# Surrogate-model predictions (not simulated directly)

LaIrSn₃ in Pmn2₁
functional: ML-DFT (r2SCAN)
formation energy: -0.62 eV/atom

SrGa₂Se₂S₂ in Cccm
functional: ML-r2SCAN+rVV10
formation energy: -1.29 eV/atom

Ba₅MnO₆ in C2/m
functional: ML-r2SCANh
formation energy: -2.60 eV/atom

CaCu₂Ag₂Sn₂ in Pm
functional: ML-DFT (r2SCAN)
formation energy: -0.18 eV/atom